According to ML-DFT-r2SCAN, Y3Rh5WO15 (space group Cmc21) has a universal anisotropy index (5G_V/G_R + K_V/K_R − 6) of 0.36.
According to ML-DFT-r2SCAN, tetragonal Ru2Ag3TcRe3Sc15C9 (space group P4/mmm, No. 123) has a N(E_F) of 0.439 per eV per atom.
According to ML-DFT-r2SCAN, LaIr2Ga3 (space group P6/mmm) has a minimum principal-axis bare plasma energy ħω_p,min of 3.77 eV.
According to ML-DFT-r2SCAN, Na5AuO2S (space group P4/mmm) has an average volume per atom of 19.5 A^3/atom.